Learned estimates of DFT results for materials that may not exist:

At the ML-HSE06 with spin–orbit coupling level, In0.4375Ga0.5625P/Hg0.25Mg0.75S on Al0.125Ga0.875As(110) (remark: this method failed a lab check) shows a hole barrier from the first layer into the second of 1.30 eV.